ML-r²SCAN+rVV10 predicts that P42/mnm TaO2(100) on Immm Na2PtO2(001) has an interface dipole potential step ΔV of 1.99 eV.

ML-r²SCAN+rVV10 predicts that the cubic calcium pyrotantalate (100)/orthorhombic silver copper sulfide (110) interface, fit 2 has an interface dipole potential step ΔV of -0.13 eV.

ML-r²SCAN+rVV10 gives P42/mnm SnO2(110) on F-43m NbFeSb(110) an interface dipole potential step ΔV of 1.77 eV.

ML-r²SCAN+rVV10 gives the orthorhombic osmium diantimonide (110)/tetragonal calcium chromate (110) interface an interface dipole potential step ΔV of -0.67 eV.

ML-r²SCAN+rVV10 gives the rhombohedral La4Ti3O12(0001)/triclinic Nb2Se9(010) interface an interface dipole potential step ΔV of -1.05 eV.

ML-r²SCAN+rVV10 gives the orthorhombic La3TaO7(110)/trigonal hafnium disulfide (0001) interface an interface dipole potential step ΔV of -0.54 eV.

ML-r²SCAN+rVV10 predicts that P-3m1 Ba3MgNb2O9(11-20) on Fm-3m HfO2(111) has an interface dipole potential step ΔV of -0.93 eV.

ML-r²SCAN+rVV10 predicts that the tetragonal barium tungstate (001)/orthorhombic molybdenum trioxide (100) interface has an interface dipole potential step ΔV of -0.05 eV.

ML-r²SCAN+rVV10 predicts that the hexagonal silicon nitride (11-20)/hexagonal sodium arsenide (10-11) interface, fit 3 has an interface dipole potential step ΔV of 2.90 eV.

ML-r²SCAN+rVV10 gives the orthorhombic calcium chloride (010)/tetragonal Sr4As2O(001) interface an interface dipole potential step ΔV of 1.20 eV.

ML-r²SCAN+rVV10 gives the hexagonal tungsten disulfide (0001)/CuAgS2(110) [I-42d] interface an interface dipole potential step ΔV of -0.32 eV.

ML-r²SCAN+rVV10 gives the hexagonal yttrium disilicide (10-10)/tetragonal Ba3TiS5(001) interface an interface dipole potential step ΔV of 1.24 eV.

ML-r²SCAN+rVV10 gives Cm AlGa3N4(010) [wurtzite (11-20)] on I41/amd ScPO4(110) an interface dipole potential step ΔV of -0.15 eV.

ML-r²SCAN+rVV10 predicts that R-3m GeSb2Te4(0001) on Fm-3m Mg2Si(111) has an interface dipole potential step ΔV of 0.98 eV.

ML-r²SCAN+rVV10 gives the monoclinic Ni5Ge3(100)/hexagonal molybdenum diselenide (0001) interface an interface dipole potential step ΔV of 0.26 eV.

ML-r²SCAN+rVV10 predicts that the tetragonal hafnium oxide (101)/cubic SiGe(110) interface has an interface dipole potential step ΔV of -1.15 eV.

ML-r²SCAN+rVV10 gives the cubic barium fluoride (110)/cubic boron phosphide (110) interface an interface dipole potential step ΔV of -0.33 eV.

ML-r²SCAN+rVV10 gives the cubic silver iodide (110)/orthorhombic antimony selenide (100) interface an interface dipole potential step ΔV of 0.71 eV.

ML-r²SCAN+rVV10 predicts that Fm-3m LiF(100) on R-3m SnSb2Te4(0001) has an interface dipole potential step ΔV of -0.14 eV.

ML-r²SCAN+rVV10 gives Fm-3m PbTe(100) on I4/mmm Sr4P2O(001) an interface dipole potential step ΔV of 1.32 eV.

ML-r²SCAN+rVV10 predicts that the rhombohedral KErTe2(10-14)/tetragonal copper gallium sulfide (101) interface has an interface dipole potential step ΔV of -0.93 eV.

ML-r²SCAN+rVV10 gives the hexagonal terbium(10-10)/trigonal silica(10-10) interface, fit 3 an interface dipole potential step ΔV of -1.89 eV.

ML-r²SCAN+rVV10 predicts that the cubic calcium selenide (100)/tetragonal krypton difluoride (101) interface has an interface dipole potential step ΔV of -2.14 eV.

ML-r²SCAN+rVV10 gives the cubic copper tantalum sulfide (110)/tetragonal magnesium fluoride (100) interface, fit 3 an interface dipole potential step ΔV of -0.11 eV.

ML-r²SCAN+rVV10 predicts that the hexagonal yttrium fluorosulfide (0001)/orthorhombic antimony trisulfide (100) interface has an interface dipole potential step ΔV of 1.00 eV.

ML-r²SCAN+rVV10 gives the hexagonal zinc oxide (10-10)/rhombohedral NaInSe2(10-14) interface an interface dipole potential step ΔV of 0.61 eV.

ML-r²SCAN+rVV10 predicts that the cubic cadmium sulfide (100)/cubic zinc aluminate (100) interface, fit 2 has an interface dipole potential step ΔV of -0.81 eV.

ML-r²SCAN+rVV10 gives the orthorhombic ScAlN2(010) [wurtzite (10-10)]/cubic sodium chloride (100) interface, fit 2 an interface dipole potential step ΔV of 0.26 eV.

ML-r²SCAN+rVV10 gives the monoclinic Ni3Sn4(20-1)/cubic silicon(110) interface, fit 2 an interface dipole potential step ΔV of -0.67 eV.

ML-r²SCAN+rVV10 gives the cubic zinc sulfide (110)/trigonal SrMg2As2(0001) interface, fit 4 an interface dipole potential step ΔV of 1.37 eV.

ML-r²SCAN+rVV10 predicts that the hexagonal tungsten mononitride (10-12)/tetragonal PrSF(001) interface has an interface dipole potential step ΔV of -0.22 eV.

ML-r²SCAN+rVV10 predicts that C2/c Bi2Se3O10(100) on Fm-3m MgO(100) has an interface dipole potential step ΔV of 1.28 eV.